Machine-learning estimates, not calculations

The Na–Al complex (Na_i–Al_Hf) in hafnium(IV) oxide (Pca21) was studied in estimated HSE06 (remark: shallow levels aren't counted), where its charge-state transition level (+/0) referenced to the VBM equals 0.68 eV. Within surrogate HSE06, F on O's site next to Lu on Zr's site in monoclinic ZrO2 (P21/c) (remark: shallow levels aren't counted) is found to have a charge-state transition level (+/0) referenced to the VBM of 0.27 eV. Within ML-predicted HSE06, the C–Ge complex (C_i–Ge_Al) in α-aluminum(III) oxide (R-3c) (remark: shallow levels aren't counted) is found to have an acceptor ionization energy (0/-) of 4.8 eV. The Sr–Al complex (Sr_Ga–Al_Ga) in gallium mononitride was studied in surrogate HSE06 (remark: shallow levels aren't counted), where its charge-state transition level (+/0) referenced to the VBM equals 0.25 eV. The Nb–Ca complex (Nb_Al–Ca_Al) in aluminium nitride was studied in estimated HSE06 (remark: shallow levels aren't counted), where its acceptor ionization energy (0/-) equals 4.41 eV.